Estimates, from a fitted model

The standard ML-estimated refractive index of LuKO$_2$ is 1.8.
Thanks — so Ca2TePbO6 has an ML-estimated energy gap of 3.05 eV, right?
So the ML-estimated band gap of LaSr$_2$SbO$_6$ is 4.47 electron volts.
Importantly, the ML-estimated fundamental band gap of VYN$_5$O$_{16}$ is 3.78 eV.